Output of a DFT surrogate for known or invented materials (not simulated directly)

Calculations on Te in Ta at 800 K with ML-r²SCAN yield an intergranular segregation free energy of -0.9 eV. With ML-r²SCAN+rVV10, we obtain for glassy AlSbSeS (atomic ratio Al:Sb:Se:S = 22:12:61:5) (remark: a learned potential made the glass) a mass density of 4.3 g/cc.